At the ML-r²SCAN+rVV10 with HSE06 band edges level, a Pnma Cr$_{3}$C$_{2}$(001) contact to Cmc2$_{1}$ Sr$_{2}$Nb$_{2}$O$_{7}$(010) (remark: this method failed a lab check) shows an electron barrier of 0.0 eV.

According to ML-r²SCAN+rVV10 with HSE06 band edges, Ia-3 Lu$_{2}$O$_{3}$(100) grown on Pm-3m BaSnO$_{3}$(110) has a valence offset (film less substrate) of 0.6 eV.

At the ML-DFT (r2SCAN) level, amorphous Si$_{0.69}$Y$_{0.24}$Al$_{0.07}$O$_{1.85}$ (remark: a learned potential made the glass) shows a static dielectric constant of 7.0.

According to ML-r²SCAN with HSE06's shift, amorphous Al$_{0.55}$Mg$_{0.38}$Zr$_{0.07}$O$_{1.35}$ (remark: a learned potential made the glass; this method failed a lab check) has an estimated Tauc gap of 5.4 eV.

At the ML model of the study of adsorption in HSE06+D4 (starting from r²SCAN+rVV10's structures) level, the (001) surface plane of BaCuAs$_{2}$ (space group Cmcm, #63) shows an adsorption energy of CO by HSE06+D4 of -0.7 eV.

At the ML-DFT (r2SCAN) level, Pt$_{7}$P$_{2}$Sb (space group I4/mmm, #139) shows an estimated band gap of 0.0 eV.

According to ML-r²SCAN+rVV10, the (211) surface plane of CuInGe$_{2}$N$_{4}$ (space group I4mm, #107) has a work function of 5.2 eV.

According to ML-DFT (r2SCAN), a-SiO$_{2}$/a-HfO$_{2}$ (oxide layer: 50% Pm + 50% Lu, 10.9×10¹⁴ cations/cm²) (remark: a learned potential made the glass; this method failed a lab check; the HfO2 is largely crystalline) has a threshold shift of -0.40 V.

According to an ML model of a dielectric-dependent hybrid with spin–orbit coupling, the KTa$_{0.75}$Nb$_{0.25}$O$_{3}$/PbTiO$_{3}$ heterojunction on LaScO$_{3}$(001) (remark: this method failed a lab check) has a hole barrier from the first layer into the second of -1.0 eV.

At the ML-r²SCAN+rVV10 with HSE06 band edges level, the HfN(100)/ZrS$_{3}$ monolayer junction (remark: this method failed a lab check) shows an electron barrier of 0.1 eV.

At the ML-r²SCAN+rVV10 level, amorphous Hf$_{0.75}$Ge$_{0.25}$O$_{x}$ (remark: a learned potential made the glass) shows a density of 8.1 g/cm³.

At the ML-DFT (r2SCAN) level, RhSn$_{3}$ (space group Cmce, #64) shows a shear modulus of 45 GPa.

According to ML-DFT (r2SCAN), the (10-14) surface plane of Mg$_{2}$SeS (space group R-3m, #166) (from the bulk band edges) has an ionization energy of 5.2 eV.

At the ML-r²SCAN+rVV10 with HSE06 band edges level, I4/mmm Ba2ZrO4(001) on R-3c GaBO3(10-14) shows a valence offset (film less substrate) of 2.9 eV.

At the ML-r²SCAN+U level, CsUCl$_{4}$ (space group C2/c, #15) shows a hole mass of 6 m_e.

At the ML-DFT (r2SCAN) level, RhSi in contact with Ge(001) shows an interface energy of 1.2 J/m².

At the ML-r²SCAN+rVV10 level, HgOsBr$_{2}$F$_{4}$ (space group C2/m, #12) shows a mean electron effective mass of 17 m_e.

At the ML-r²SCAN with HSE06's shift level, amorphous Si$_{0.64}$Al$_{0.18}$Sr$_{0.18}$O$_{1.73}$ (remark: a learned potential made the glass; this method failed a lab check) shows an estimated Tauc gap of 6.6 eV.

At the ML-DFT (r2SCAN) level, Y$_{3}$GaAu$_{2}$In$_{3}$ (space group P-62m, #189) shows a bulk modulus of 86 GPa.

At the ML-r²SCAN+rVV10 level, CaTh2N3F (space group Cmcm) shows a mean electron effective mass of 0.7 m_e.

According to ML-r²SCAN+rVV10, monolayer GaSe on ZrSiS has a unrelaxed work of separation of 0.3 J/m².

At the ML-r²SCAN+rVV10 level, Pnma P2O5(100) on P63/mmc MoTe2(0001), fit 2 (remark: this method failed a lab check) shows a work of separation of 0.2 J/m².

At the ML-DFT-PBEsol level, Nb3Bi (space group I-4) shows a phonon-limited resistivity at 300 K of 184 μΩ cm.

According to ML-DFT (r2SCAN), the (0001) surface of Rh7Ir2 (space group P-31m) has a work function of 5.2 eV.